Approximate values from a learned model for known or invented materials (not simulated directly)

Calculations on MoRh$_4$ (P2/m, #10) with ML-r²SCAN yield a spin polarisation at Fermi level of 2 %.